Properties predicted by machine learning (not first-principles results).

Calculations on Ca2Fe [#140] with ML-DFT (r2SCAN) yield a Drude plasma energy ħΩ_p of 2.55 eV.

With ML-DFT (r2SCAN), we obtain for CaPd7 [#225] a Drude plasma energy ħΩ_p of 4.75 eV.

Calculations on La3BiN [#63] with ML-r²SCAN+rVV10 yield a Drude plasma energy ħΩ_p of 2.53 eV.

With ML-DFT (r2SCAN), we obtain for Y9Sc4Ti3 [#41] a Drude plasma energy ħΩ_p of 1.41 eV.

Calculations on Nb3Ir2Hf4 [#12] with ML-DFT (r2SCAN) yield a Drude plasma energy ħΩ_p of 3.52 eV.

With ML-DFT (r2SCAN), we obtain for HfSc2Zn7Ni3Pd18 [#123] a Drude plasma energy ħΩ_p of 3.10 eV.

With ML-DFT (r2SCAN), we obtain for Ga3Zn2 [#71] a Drude plasma energy ħΩ_p of 9.64 eV.

With ML-DFT (r2SCAN), we obtain for BaSr6Zn6Fe [#10] a Drude plasma energy ħΩ_p of 2.18 eV.

Calculations on CsBaSn4P2Au5 [#51] with ML-DFT (r2SCAN) yield a Drude plasma energy ħΩ_p of 3.26 eV.

Calculations on Zn2GaAg2Au7 [#12] with ML-DFT (r2SCAN) yield a Drude plasma energy ħΩ_p of 6.73 eV.

Calculations on Ca10Ag3Bi2Pd4 [#216] with ML-DFT (r2SCAN) yield a Drude plasma energy ħΩ_p of 2.04 eV.

Calculations on BaZn5Ge3 [#63] with ML-DFT (r2SCAN) yield a Drude plasma energy ħΩ_p of 2.21 eV.

Calculations on Y4Pd3Zn [#25] with ML-DFT (r2SCAN) yield a Drude plasma energy ħΩ_p of 3.59 eV.

With ML-DFT (r2SCAN), we obtain for Ca16Zr2CuSi4Pt7Rh3 [#65] a Drude plasma energy ħΩ_p of 2.18 eV.

Calculations on Zr4NiPt [#97] with ML-DFT (r2SCAN) yield a Drude plasma energy ħΩ_p of 2.75 eV.

With ML-DFT (r2SCAN), we obtain for Mg2NbZn2Pd5 [#38] a Drude plasma energy ħΩ_p of 3.60 eV.

With ML-DFT (r2SCAN), we obtain for V3P2 [C2/m] a Drude plasma energy ħΩ_p of 2.22 eV.

With ML-DFT (r2SCAN), we obtain for Ca8InGa2 [#71] a Drude plasma energy ħΩ_p of 1.77 eV.

With ML-DFT (r2SCAN), we obtain for MnRh4AgGa2 [#123] a Drude plasma energy ħΩ_p of 3.95 eV.

With ML-DFT (r2SCAN), we obtain for Fe2CrMgSn2 [#26] a Drude plasma energy ħΩ_p of 2.26 eV.

With ML-DFT (r2SCAN), we obtain for HoPd6Cu6 [#71] a Drude plasma energy ħΩ_p of 4.31 eV.

Calculations on Y5VS4 [#71] with ML-DFT (r2SCAN) yield a Drude plasma energy ħΩ_p of 2.25 eV.

Calculations on CrCo2Ni [#123] with ML-DFT (r2SCAN) yield a Drude plasma energy ħΩ_p of 4.39 eV.

With ML-DFT (r2SCAN), we obtain for SrAl5GaIrPt4 [#156] a Drude plasma energy ħΩ_p of 4.86 eV.